However they are worded, all statements below give machine-learned estimates of the named method's results, not calculations or measurements. Some random noise has been added.

If you need the cluster binding energy (isolated neutral vacancy and dopants minus the neutral cluster) for a cluster of three In and one Ge substituted next to a vacancy in diamond cubic Si (Fd-3m), ML-predicted HSE06 hybrid DFT gives 5.4 eV.
The ML-predicted HSE06 hybrid DFT value of the binding energy (positive if they attract) (between neutral defects) for Mg on Ge's site next to Na on Ge's site in zinc-blende SiGe (F-43m, an ordered alloy) is 1.1 eV.
ML-predicted HSE06 hybrid DFT predicts the association energy for neutral pair from neutral constituents (energy cost of separating the pair) for Sb on Ge's site next to Zr on Ge's site in zinc-blende SiGe (F-43m, an ordered alloy) to be 0.43 eV.
In the ML-predicted HSE06 hybrid DFT description of the Au-Re pair (Au_Si–Re_Si) in zinc-blende SiGe (ordered alloy phase), the pairing energy (positive means attraction) for neutral pair from neutral constituents is 0.6 eV.
Here the association energy (isolated defects minus complex) for neutral defects for the Cu_Ge–Zn_i pair in α-Ge is given by ML-predicted HSE06 hybrid DFT as 2.4 eV.
The table lists the ML-predicted HSE06 hybrid DFT pairing energy (neutral pair from neutral constituents, positive means attraction) for the Fe-Hf pair (Fe_Ge–Hf_i) in zinc-blende Si0.5Ge0.5 (long-range-ordered alloy) as 2.81 eV.
The short answer is that the ML-predicted HSE06 hybrid DFT binding energy (positive if they attract) (between neutral defects) for In_{Ge}-Ag_{i} in diamond-cubic Ge (Fd-3m) is 1.4 eV.
Here the stepwise interstitial binding energy for interstitial copper attached to the dopant-decorated vacancy In4V in diamond-cubic Ge (Fd-3m) (remark: all defects neutral) is given by ML-predicted HSE06 hybrid DFT as about 1.3 eV.
ML-predicted HSE06 hybrid DFT binding energy (positive if they attract) (between neutral defects) for As on Si's site next to interstitial Cr in diamond cubic Si (Fd-3m): 0.51 eV.
Checked the ML-predicted HSE06 hybrid DFT pairing energy (isolated defects minus complex) for neutral pair from neutral constituents for Ca_Ge–Co_Ge in zinc-blende SiGe (F4̄3m, modeled as an ordered alloy) and got 0.79 eV.
The interstitial trapping energy for the defect in diamond-cubic Ge (Fd-3m) made by adding the B_i defect to a vacancy with one S on neighbouring lattice sites (remark: all defects neutral), according to ML-predicted HSE06 hybrid DFT, is about 4.1 eV.
The value we adopt for the ML-predicted HSE06 hybrid DFT total neutral-cluster binding energy of a single BiIn2V defect in diamond cubic Si is about 5.3 eV.
Question: For the manganese-lithium pair (Mn_Ge–Li_Ge) in zinc-blende Si₀.₅Ge₀.₅ (compositionally ordered alloy), what is the E_bind (neutral pair from neutral constituents, > 0 is attractive) in ML-predicted HSE06 hybrid DFT? Answer: 0.9 eV.
For the binding energy (positive if they attract) (between neutral defects) of interstitial Al next to interstitial Sc in diamond cubic Si (Fd-3m), ML-predicted HSE06 hybrid DFT yields about 1.0 eV.
For germanium containing one lithium atom in an interstitial position attached to a vacancy decorated with one Sn on adjacent substitutional sites, the ML-predicted HSE06 hybrid DFT interstitial trapping energy (energy before capture minus energy after, neutral charge states throughout) is 1.4 eV.
